Estimates for ideal, clean interfaces

* Fm-3m Ca(100) deposited on Pm-3m TmAu(100): ML-r²SCAN+rVV10 W_sep 2.08 J m-2
* P6_3/mmc AgCoO2(10-10) deposited on Fm-3m PbS(110): ML-r²SCAN+rVV10 W_sep 0.82 J m-2
* Pm-3m BaSnO3(100) deposited on F-43m Li2AgSb(100): ML-r²SCAN+rVV10 W_sep 2.13 J m-2
* Fddd TiSi2(001) on Cmc21 BaMgF4(010): ML-r²SCAN+rVV10 (remark: this method failed a lab check: work of separation) W_sep 0.77 J m-2
* Fm-3m LaH2(110) deposited on F-43m InP(100): ML-r²SCAN+rVV10 (remark: this method failed a lab check: work of separation) W_sep 1.95 J m-2
* P4/mmm CoPt(101) on P4/mmm FePd(001): ML-r²SCAN+rVV10 W_sep 4.7 J m-2
* P4_2/mnm CoGa3(100) deposited on P2_1/c Co2Al9(001): ML-r²SCAN+rVV10 W_sep 3.17 J m-2
* Fd-3m C(111) on R-3m TlSbTe2(0001): ML-r²SCAN+rVV10 W_sep 1.06 J m-2